Machine-learning estimates, not calculations

{"formula": "hexagonal GaN", "case": "Ta substituting for Ga paired with a vacant N site", "xc": "ML-predicted HSE06", "remark": "shallow levels aren't counted", "transition level above valence band (0/-1) [eV]": 3.11}
{"formula": "zinc-blende GaAs", "sg": "F-43m", "case": "B_Ga-K_Ga complex", "xc": "ML-HSE06", "remark": "shallow levels aren't counted", "0/-1 charge-state transition energy above the VBM [eV]": 0.44}
{"formula": "h-BN", "sg": "P63/mmc", "case": "one Li atom in place of a host B atom adjacent to substitutional B on the N site", "xc": "ML-estimated HSE06", "remark": "shallow levels aren't counted", "transition level above valence band (+3/+2) [eV]": 0.54}
{"formula": "sapphire (Al2O3)", "case": "W replacing an Al atom beside substitutional Be on the Al sublattice", "xc": "ML-estimated HSE06", "remark": "shallow levels aren't counted", "E(0/-1) − E_VBM [eV]": 5.7}
{"formula": "rhombohedral perovskite LaAlO3", "case": "K at an Al site beside Be at an Al site", "xc": "ML-estimated HSE06", "remark": "shallow levels aren't counted", "transition level for -2/-3 relative to the VBM [eV]": 1.91}
{"formula": "α-quartz SiO2", "case": "As on O's site next to Sr on Si's site", "xc": "ML-HSE06", "remark": "shallow levels aren't counted", "0/-1 ionization level above the VBM [eV]": 3.63}
{"formula": "HfZrO4", "sg": "Pc", "case": "N_O-F_i complex, an ordered alloy", "xc": "ML-estimated HSE06", "remark": "shallow levels aren't counted", "+3/+2 charge-state transition energy above the VBM [eV]": 1.59}
{"formula": "crystalline InGaZnO4, with Ga and Zn ordered in rows", "case": "Ba_In-Li_i pair", "xc": "ML-estimated HSE06", "remark": "shallow levels aren't counted", "transition level above valence band (+1/0) [eV]": 0.48}
{"formula": "β-Ga2O3", "sg": "C2/m", "case": "Mo on Ga's site next to S on O's site", "xc": "surrogate HSE06", "remark": "shallow levels aren't counted", "transition level above valence band (+2/+1) [eV]": 1.97}
{"formula": "rutile GeO2", "case": "F substituting for O next to Mg at a Ge site", "xc": "ML-HSE06", "remark": "shallow levels aren't counted", "thermodynamic 0/-1 level above the valence band [eV]": 0.87}
{"formula": "wurtzite AlN", "sg": "P63mc", "case": "Hf_Al-P_N complex", "xc": "ML-HSE06", "remark": "shallow levels aren't counted", "E(+3/+2) − E_VBM [eV]": 0.19}
{"formula": "4H-SiC", "case": "nearest-neighbour configuration of Nb at a site normally held by Si and the Fe_Si substitutional defect", "xc": "estimated HSE06", "remark": "shallow levels aren't counted", "transition level above valence band (-1/-2) [eV]": 3.01}
{"formula": "zinc-blende AlAs", "case": "Nb occupying one Al site in the first coordination shell of the Te-on-As substitution", "xc": "ML-predicted HSE06", "remark": "shallow levels aren't counted", "ε(+1/0) above the valence band maximum [eV]": 1.7}
{"formula": "zinc-blende ZnS", "sg": "F-43m", "case": "Si-on-Zn substitution with Be occupying one Zn site as its nearest neighbour", "xc": "ML-HSE06", "remark": "shallow levels aren't counted", "ε(+2/0) referenced to the valence band edge [eV]": 2.41}
{"formula": "ceria (CeO2)", "case": "I on the O sublattice in the first coordination shell of a single Al atom replacing Ce", "xc": "surrogate HSE06", "remark": "shallow levels aren't counted", "transition level above valence band (+2/0) [eV]": 1.14}
{"formula": "monoclinic HfO2", "case": "complex of N replacing an O atom and Sn at a Hf site", "xc": "surrogate HSE06", "remark": "shallow levels aren't counted", "+4/+3 level, VBM-referenced [eV]": 1.08}
{"formula": "diamond cubic Si", "sg": "Fd-3m", "case": "one Au atom in place of a host Si atom and one Au atom in place of a host Si atom on neighbouring sites", "xc": "ML-predicted HSE06", "remark": "shallow levels aren't counted", "transition level for +1/0 relative to the VBM [eV]": 0.07}
{"formula": "hexagonal La2O3", "case": "complex of strontium replacing a lanthanum atom and tantalum substituting for lanthanum", "xc": "surrogate HSE06", "remark": "shallow levels aren't counted", "(+1/0) level measured from the valence band maximum [eV]": 4.48}
{"formula": "anatase TiO2", "case": "nearest-neighbor pair of an O vacancy and an As_O substitution", "xc": "surrogate HSE06", "remark": "shallow levels aren't counted", "transition level for +3/+1 relative to the VBM [eV]": 2.35}
{"formula": "rock-salt MgO", "case": "K_i interstitial beside Hf replacing a Mg atom", "xc": "estimated HSE06", "remark": "shallow levels aren't counted", "E(+2/+1) − E_VBM [eV]": 5.19}
{"formula": "β-Si3N4", "case": "substitutional calcium on the silicon sublattice paired with substitutional hafnium on the silicon sublattice", "xc": "ML-HSE06", "remark": "shallow levels aren't counted", "position of the 0/-1 level above the VBM [eV]": 1.45}
{"formula": "rutile SnO2", "sg": "P42/mnm", "case": "C_O-Na_i pair", "xc": "ML-estimated HSE06", "remark": "shallow levels aren't counted", "ε(+3/0) − E_V [eV]": 2.19}
{"formula": "C", "sg": "Fd-3m", "case": "indium replacing a carbon atom next to a magnesium atom occupying a carbon site", "xc": "estimated HSE06", "remark": "shallow levels aren't counted", "0/-1 thermodynamic level (from VBM) [eV]": 2.18}
{"formula": "m-ZrO2", "case": "nearest-neighbor pair of a F atom at an interstitial site and a K atom occupying a Zr site", "xc": "surrogate HSE06", "remark": "shallow levels aren't counted", "-2/-4 ionization level above the VBM [eV]": 2.44}
{"formula": "bixbyite Sc2O3", "case": "complex of an O_Sc substitution and Sn on the Sc site", "xc": "ML-predicted HSE06", "remark": "shallow levels aren't counted", "transition level for +2/+1 relative to the VBM [eV]": 2.48}
{"formula": "diamond-cubic Ge", "sg": "Fd-3m", "case": "nearest-neighbour configuration of a single Mn interstitial and As on the Ge sublattice", "xc": "ML-estimated HSE06", "remark": "shallow levels aren't counted", "transition level above valence band (+2/+1) [eV]": 0.3}
{"formula": "cubic InP", "sg": "F-43m", "case": "Ga in place of one P atom next to a missing In atom", "xc": "ML-predicted HSE06", "remark": "shallow levels aren't counted", "ε(+1/-1) − E_V [eV]": 0.96}
{"formula": "hafnon, HfSiO4", "case": "1NN complex of As at a site normally held by O with substitutional Sc on the Hf site", "xc": "estimated HSE06", "remark": "shallow levels aren't counted", "location of ε(-1/-2) above the valence band edge [eV]": 3.61}
{"formula": "wurtzite BeO", "sg": "P63mc", "case": "nearest-neighbour configuration of the Zn_Be substitutional defect and Mg on the Be sublattice", "xc": "ML-HSE06", "remark": "shallow levels aren't counted", "transition level above valence band (-2/-4) [eV]": 9.57}